Estimates for ideal, clean interfaces

| Crystal | Theory | Remark | Work of separation [J/m²] |
|---|---|---|---|
| cubic iron rhodium (110) on top of cubic yttrium antimonide (100) | estimated r2SCAN+rVV10 | - | 2.2 |
| cubic titanium carbide (100) on top of tetragonal manganese aluminum (201) | estimated r2SCAN+rVV10 | - | 2.7 |
| orthorhombic titanium monosilicide (110) on top of rhombohedral scandium borate (10-14) | estimated r2SCAN+rVV10 | this method failed a lab check: work of separation | 1.3 |
| scandium(0001) in contact with ditantalum boride (101) | estimated r2SCAN+rVV10 | this method has passed no lab check, and failed one on pairs that react | 3.9 |
| rhombohedral alumina(0001) on top of trigonal praseodymium oxysulfide (0001) | estimated r2SCAN+rVV10 | - | 1.8 |
| cubic zinc sulfide (110) on top of orthorhombic Rb2PtS2(001) | estimated r2SCAN+rVV10 | - | 0.3 |
| C15 YPt2(111) on top of tetragonal titanium trialuminide (001) | estimated r2SCAN+rVV10 | - | 3.9 |
| hexagonal hafnium(10-10) on top of rhombohedral cadmium cyanamide (01-12) | estimated r2SCAN+rVV10 | this method failed a lab check: work of separation | 2.7 |
| tetragonal Th2N2Te(103) on top of silicon carbide (110) [F-43m] | estimated r2SCAN+rVV10 | - | 2.1 |
| MoSi2-type TaNi2(112) on top of tetragonal niobium phosphide (103) | estimated r2SCAN+rVV10 | - | 3.9 |
| cubic Pd16S7(110) on top of A15 trichromium silicide (110) | estimated r2SCAN+rVV10 | - | 4.6 |
| cubic HoTl(111) on top of rhombohedral Sr3P2O8(0001) | estimated r2SCAN+rVV10 | this method failed a lab check: work of separation | 1.4 |